Estimates, from a fitted model

# ML-estimated H_V [GPa]
Sn3S2I2 | 0.63
Ni4InAlB2 | 8.6
EuS12 | 1.18
Hg3Br2O2 | 0.82
Ti2Al0.32Sn0.68C | 4.05
FeNbTiTaHfC5 | 21.3
Ga11Br9 | 0.84
Pr2.12Si2Mg0.88 | 5.2
ErSiSn | 3.17
Ag1.99Cu0.01Cd0.88Fe0.12SnS4 | 1.69
GaCuHf (P6_3mc, #186) | 5.1
YIn1.84Ga0.16 | 2.48
In6Fe6Er | 4.72
Al12Se | 2.79
SbCrTe2 (P-6m2) | 1.87
Mn0.0744Ni0.8556Se | 2.25